Estimated by a model fitted to DFT

Formula	Space group	Case	Method	Remark	Charge-state transition level (-/2-) referenced to the VBM [eV]
HfO2	Pca21	lutetium incorporated on the hafnium sublattice adjacent to selenium incorporated on the oxygen sublattice	surrogate HSE06	shallow levels aren't counted	5.88